Note: every value here is a machine-learned estimate of the named method's result; none was calculated or measured. Some random noise has been added.

Next is a complex of Mg replacing Ge and Co replacing Si in zinc-blende SiGe (an ordered alloy), where ML-estimated HSE06 puts the pairing energy (positive if bound) for neutral defects at 1.1 eV.
The ML-estimated HSE06 E$_{b}$ (neutral pair from neutral constituents, energy cost of separating the pair) for the manganese-niobium pair (Mn$_\text{Si}$–Nb$_\text{Si}$) in elemental silicon is about 2.6 eV.
The value we adopt for the ML-estimated HSE06 association energy (neutral defects, energy cost of separating the pair) of a Sc_Si-Al_i pair in zinc-blende Si0.5Ge0.5 (compositionally ordered alloy) is 3.51 eV.
The entry for a Mn atom occupying a Ge lattice site adjacent to a Zr atom occupying a Ge lattice site in zinc-blende SiGe (an ordered alloy) records the ML-estimated HSE06 pair binding energy for neutral defects (positive = bound) as 0.89 eV.
The ML-estimated HSE06 data give the binding energy (energy released on pairing) for neutral defects for a complex of substitutional Zr and substitutional Br in silicon as 2.3 eV.
[ML-estimated HSE06] The interstitial trapping energy for a monovacancy with four P substituted in its first shell in silicon after capturing the vanadium interstitial (remark: all defects neutral) is 2.06 eV.
ML-estimated HSE06 puts the total binding energy (energy released on assembling the neutral cluster from isolated neutral defects) for the NBi3V cluster in germanium at 6.6 eV.
Using ML-estimated HSE06, we find that the incremental interstitial binding energy for a vacancy with three Te on neighbouring lattice sites in diamond cubic Si (Fd-3m) after capturing an extra hydrogen atom between lattice sites (remark: all defects neutral) is 2.49 eV.
Checked the ML-estimated HSE06 stepwise interstitial binding energy for the Ni_i defect bound to the C2V complex in diamond-cubic Ge (Fd-3m) (remark: all defects neutral) and got about 2.71 eV.
For Cl_{Si}-Moᵢ in silicon, we find the ML-estimated HSE06 pairing energy for neutral defects (positive if bound) to be 1.66 eV.
Going by ML-estimated HSE06, the sequential binding energy (energy with which the preformed neutral cluster holds one further neutral interstitial) for the As4V cluster in diamond-cubic Ge (Fd-3m) with an extra zirconium atom between lattice sites attached should be about 1.9 eV.
